orthorhombic K2Al5Te5 in Cmcm, #63 by ML-r²SCAN → shear modulus G 10.3 GPa